Estimates, from a fitted model

# ML-estimated compression modulus [gigapascals]; ML-estimated thermal conductivity [W/(m K)]; ML-estimated thermal expansion coefficient α [10⁻⁶/K]
Cd4Si12Y is 80 13.3 10.0
Mg4Ca3O7 is 131 13.0 11.8
Rb3SbO3 is 22.9 0.94 25.8
Co3Bi1.9Yb0.1O6 is 87 2.37 10.3
Ge0.97Sn0.03S is 35.8 1.58 13.5
GeMn2 is 82 7.0 17.3
SrLiPO4 is 73 2.18 14.6
O4PtS2 is 23.6 5.1 19.4
Zr0.5Ta0.5Si2 is 160 31.6 8.8
Na(OsAs3)4 is 134 3.53 9.6
La2Si4N6C is 158 6.7 5.2
ZrFeSb is 118 9.2 10.8
Ga2Si2PbO8 (C2/c, #15) is 74 2.13 4.8
Ni2Ga is 174 27.2 14.2
NaVHg3GeO8 is 74 1.14 13.8
Na2PdO3 is 97 5.2 17.3
CsH2SN5O13 is 15.5 1.13 32.5
AlBi0.1Sb0.9 is 56 14.3 4.3
KNdSe2O6 is 38.0 1.42 22.6
Ba2MgC2O7 is 66 2.18 17.9
BaBrHoO2 (I4/mmm) is 68 2.21 13.7
KSrF3 is 43.7 3.16 23.3
Er2ZnSi4C2 is 114 17.3 9.7
Ti3GeN2 (P63/mmc) is 208 15.6 9.4
InFe is 84 9.9 16.2
K3Pr(AsO4)2 is 51 1.61 21.1
NdSiNO2 is 119 2.95 7.5
Fe1.64Mg0.36SiO4 is 148 2.87 7.9
Zn0.95Mn0.05Se is 64 7.4 7.5
TbWC2 is 211 13.7 7.1
Al2CoMo3 is 211 21.7 8.6
Co3Al4(OF)6 is 153 5.5 9.6